Estimates from a network trained on simulations for known or invented materials

orthorhombic P2O5 [Pmmn, #59], (001) surface plane | an ML model of the study of adsorption in HSE06 (starting from r²SCAN's structures) | E_ads of CO (HSE06) -0.19 eV
tetragonal TiIrO4 [P4_2/mmc, #131] | ML-DFT (r2SCAN) | electrical resistivity at 300 K 44.2 μΩ cm